Estimates from a network trained on simulations for materials that may not exist

| Compound | Theory | Interface energy [J/m²] |
|---|---|---|
| ScPd/O-terminated diamond(111) interface | ML-DFT-r2SCAN | -6.64 |